crystal & symmetry & case & theory & remark & ionization potential (IP) [eV] \\
\hline
C$_7$H$_{10}$CuN$_2$O$_6$ (100) surface & P$\bar{1}$, triclinic & - & ML-r²SCAN+rVV10 & - & 5.80 \\
Li$_2$Al$_3$AsS$_4$ (100) surface & I$\bar{4}$m2, tetragonal & - & ML-DFT-r2SCAN & - & 5.74 \\
KMnP (0001) surface & R$\bar{3}$m, rhombohedral & - & ML-DFT-r2SCAN & - & 1.25 \\
SrYCaTaO6 & P21 & (100) surface & ML-DFT-r2SCAN & - & 5.67 \\
K3AlS3 & C2/m & (110) surface & ML-DFT-r2SCAN & - & 3.88 \\
Pb$_2$Pa$_2$O$_7$ (101) surface & P1, triclinic & - & ML-r²SCAN+U & - & 5.67 \\
AlZn$_6$Ga$_2$Sb$_3$N$_{12}$ (010) surface & Pmn2$_1$, orthorhombic & - & ML-DFT-r2SCAN & - & 5.54 \\
LiMgUPaV2O12 & C2/c & (20-1) surface & ML-DFT-r2SCAN & - & 7.79 \\
Na$_4$Ge$_3$S$_8$ (110) surface & C2/c, monoclinic & - & ML-DFT-r2SCAN & - & 5.54 \\
Ca5Mn2O8 & Immm & (112) surface & ML-r²SCAN+rVV10 & - & 3.38 \\
Ga2Ti2SnSi2O13 & P312 & (11-20) surface & ML-DFT-r2SCAN & - & 7.87 \\
K$_2$Te (0001) surface & P6$_3$/mmc, hexagonal & - & ML-r²SCAN+rVV10 & - & 2.98 \\
K$_2$Ti$_2$O$_5$ (010) surface & Ccc2, orthorhombic & - & ML-DFT-r2SCAN & - & 4.44 \\
Na$_2$ReN$_3$ (110) surface & Cmc2$_1$, orthorhombic & - & ML-DFT-r2SCAN & - & 4.28 \\
BaAgScTe3 & Cmcm & (001) surface & ML-DFT-r2SCAN & - & 4.69 \\
LiBaP & Pnma & (210) surface & ML-DFT-r2SCAN & - & 3.36 \\
InH$_2$F (010) surface & Immm, orthorhombic & - & ML-r²SCAN+U+rVV10 & - & 6.11 \\
YOF (001) surface & Pnma, orthorhombic & - & ML-r²SCAN+rVV10 & - & 6.58 \\
Tb$_4$Si$_3$S$_{12}$ (102) surface & P$\bar{1}$, triclinic & - & ML-DFT-r2SCAN & 4f levels left out & 6.22 \\
BAs (110) surface & F$\bar{4}$3m, cubic & - & ML-r²SCAN+rVV10 & - & 5.33 \\
Co$_{2}$BiYSe$_{5}$ & Cmcm & (110) surface & ML-r²SCAN+rVV10 & - & 5.22 \\
Sr3SiC2O4 & Pnma & (110) surface & ML-DFT-r2SCAN & - & 4.06 \\
Ag2SnSe3 & P21/c & (001) surface & ML-DFT-r2SCAN & - & 5.56 \\
LiBaLuSe$_3$ (40$\bar{1}$) surface & C2/m, monoclinic & - & ML-DFT-r2SCAN & - & 4.88 \\
MgNiSi$_2$O$_6$ (110) surface & C2/c, monoclinic & - & ML-r²SCAN+U & - & 7.37 \\
Cu$_3$GaAl$_2$O$_6$ (11$\bar{2}$0) surface & P$\bar{3}$m1, trigonal & - & ML-DFT-r2SCAN & - & 4.83 \\
Be3Ge3B2Te4O8 & P42cm & (102) surface & ML-DFT-r2SCAN & - & 5.19 \\
Tm$_2$O(O$_2$)$_2$ (001) surface & C2/m, monoclinic & - & ML-DFT-r2SCAN & 4f levels left out & 6.28 \\
ScSbSe$_3$ (010) surface & Fdd2, orthorhombic & - & ML-r²SCAN+rVV10 & - & 5.51 \\
Rb4Hf5O12 & P63/mmc & (0001) surface & ML-r²SCAN+rVV10 & - & 3.53 \\
RbBiHgTe$_3$ (010) surface & Cmcm, orthorhombic & - & ML-r²SCAN+rVV10 & - & 3.50 \\
Pb$_4$Sn$_2$NbSbO$_{13}$ (01$\bar{1}$2) surface & R3m, rhombohedral & - & ML-DFT-r2SCAN & - & 5.86 \\